Estimates from a network trained on simulations:

SrCo₄Si₆ [I4̄2m, No. 121] by ML-r2SCAN => solar absorptance of an opaque sample 54.0 %
Co₄NiIn₅ [P4/mmm, No. 123] by ML-r2SCAN => solar absorptance of an opaque sample 48.5 %
Sc3AuO [P4/mbm] by ML-r2SCAN => solar absorptance of an opaque sample 51.5 %
PaAsS [P4/nmm, No. 129] by ML-r2SCAN => solar absorptance of an opaque sample 53.3 %
RhCu₂Zn₅ [I4/mmm, No. 139] by ML-r2SCAN => solar absorptance of an opaque sample 30.8 %
SmTi2 [P63/mmc] by ML-r2SCAN => solar absorptance of an opaque sample 37.9 %
CaPd2ZnSi [Imm2] by ML-r2SCAN => solar absorptance of an opaque sample 34.2 %
MgTi4Al3CuB3 [P-1] by ML-r2SCAN => solar absorptance of an opaque sample 45.4 %
ZrCo₆Ga₅ [Cmmm, No. 65] by ML-r2SCAN => solar absorptance of an opaque sample 48.3 %
MgMoAl₂ [P4/mmm, No. 123] by ML-r2SCAN => solar absorptance of an opaque sample 48.9 %
Y₂MgGa [I4/mcm, No. 140] by ML-r2SCAN => solar absorptance of an opaque sample 43.8 %
Rh₅Pd [P4/mmm, No. 123] by ML-r2SCAN => solar absorptance of an opaque sample 16.1 %
Y3Ir4Ge13 [Aem2] by ML-r2SCAN => solar absorptance of an opaque sample 45.8 %
La4RuZn [F-43m] by ML-r2SCAN => solar absorptance of an opaque sample 34.0 %
Sr₄Ag₂Au₅ [P2/m, No. 10] by ML-r2SCAN => solar absorptance of an opaque sample 43.8 %
W₂RhIr₉ [P4/mmm, No. 123] by ML-r2SCAN => solar absorptance of an opaque sample 29.4 %
La3PdPt2In3 [P-62m] by ML-r2SCAN => solar absorptance of an opaque sample 44.0 %
Ni₅S₂ [C2/c, No. 15] by ML-r2SCAN => solar absorptance of an opaque sample 42.4 %
Sr2CaRh3As4 [P-4m2] by ML-r2SCAN => solar absorptance of an opaque sample 46.3 %
Hf₄MnZn₃In₂Ag₃ [Cmcm, No. 63] by ML-r2SCAN => solar absorptance of an opaque sample 42.7 %
ScCuIn6 [P4/mmm] by ML-r2SCAN => solar absorptance of an opaque sample 24.3 %
Co₂TiSb [Fm3̄m, No. 225] by ML-r2SCAN => solar absorptance of an opaque sample 51.3 %
PtCu2Au [Cmmm] by ML-r2SCAN => solar absorptance of an opaque sample 31.9 %
Y₆Si₂OS₃ [C2/m, No. 12] by ML-r2SCAN => solar absorptance of an opaque sample 59.3 %
Hf₂Al [I4/mcm, No. 140] by ML-r2SCAN => solar absorptance of an opaque sample 45.3 %
Ba₃Mg₂Sb₄ [C2/m, No. 12] by ML-r2SCAN+rVV10 => solar absorptance of an opaque sample 67.1 %
Zr₄CoAg [P4/mmm, No. 123] by ML-r2SCAN => solar absorptance of an opaque sample 39.9 %
CaFPd [Imma, No. 74] by ML-r2SCAN => solar absorptance of an opaque sample 55.9 %
Sr4CrBi3O12 [Im-3m] by ML-r2SCAN+U => solar absorptance of an opaque sample 76.3 %
Mn₂AuTe₆ [Pbca, No. 61] by ML-r2SCAN => solar absorptance of an opaque sample 48.0 %
AuBi₄ [P4/nbm, No. 125] by ML-r2SCAN+rVV10 => solar absorptance of an opaque sample 28.4 %
BaCoGa₂Si [R3̄, No. 148] by ML-r2SCAN => solar absorptance of an opaque sample 47.3 %